ML-DD-RSH-CAM gives Ta_Al in AlTaO4 (aluminum tantalate) in P2/c (remark: further charges may be stable) a trap level Et − Ev (+/0) of 5.65 eV.